Machine-learning estimates, not calculations

cubic MgAu(111)/cubic LaB6(111) junction; surrogate r2SCAN+rVV10; ideal work of separation (W_sep) 1.4 J m⁻²
orthorhombic HfSi2(021)/InSe(0001) [P63/mmc] junction; surrogate r2SCAN+rVV10 (remark: this method failed a lab check: work of separation); ideal work of separation (W_sep) 0.3 J m⁻²
Pnna SnWO4(010) on R-3m Ba3As2O8(0001); surrogate r2SCAN+rVV10; ideal work of separation (W_sep) 0.5 J m⁻²
monoclinic NbAs2(10-1)/hexagonal Pt2Si3(0001) junction; surrogate r2SCAN+rVV10; ideal work of separation (W_sep) 1.6 J m⁻²
face-centered cubic Pt(111)/A15 Nb3Te(111) junction; surrogate r2SCAN+rVV10; ideal work of separation (W_sep) 5 J m⁻²
AgMg(110) bonded to GaN(11−20); surrogate r2SCAN+rVV10 (remark: this method failed its lab check); separation work 1.7 J m⁻²
P63/mmc AlTi4N3(0001) on P63/mmc Ti2AlC(0001); surrogate r2SCAN+rVV10; ideal work of separation (W_sep) 4.9 J m⁻²
Cmc21 MoP2(010) on Fm-3m Pb(111); surrogate r2SCAN+rVV10; ideal work of separation (W_sep) 1.1 J m⁻²
cuprite Cu2O(110)/cubic RbBr(110) junction; surrogate r2SCAN+rVV10; ideal work of separation (W_sep) 0.8 J m⁻²
Al(111) bonded to tetragonal zirconia-structured ZrO2(101); surrogate r2SCAN+rVV10 (remark: this method failed a lab check: a work of adhesion's change between two substrates); separation work 1 J m⁻²
cubic CoSi(111)/orthorhombic SrCO3(001) junction; surrogate r2SCAN+rVV10 (remark: this method failed a lab check: work of separation); ideal work of separation (W_sep) 0.7 J m⁻²
Ir(111) bonded to AlF3(11−20); surrogate r2SCAN+rVV10 (remark: this method failed a lab check: a work of adhesion's change between two substrates); separation work 0.3 J m⁻²
cubic Pd3Sn(100)/trigonal CaZn2P2(10-11) junction; surrogate r2SCAN+rVV10 (remark: this method failed a lab check: work of separation); ideal work of separation (W_sep) 2 J m⁻²
Cmcm NiB(010) on P42/ncm AuBr(001); surrogate r2SCAN+rVV10 (remark: this method failed a lab check: work of separation); ideal work of separation (W_sep) 0.5 J m⁻²
cubic Sc3InN(110)/cubic PbSe(100) junction; surrogate r2SCAN+rVV10 (remark: this method failed a lab check: work of separation); ideal work of separation (W_sep) 1.6 J m⁻²
Ni(001) bonded to SrHfO3(001); surrogate r2SCAN+rVV10 (remark: this method failed a lab check: a work of adhesion's change between two substrates); separation work 1.8 J m⁻²